Calculated results with some random noise added

## ferroelectric orthorhombic HfO2, nearest-neighbor pair of a vacant Hf site and F on the O site
approximate HSE06 results
remark: the host may rearrange around F_O–v_Hf(0); F_O–v_Hf can rearrange into a lower defect
energy of the 0/-1 transition above the valence band top: 1.98 eV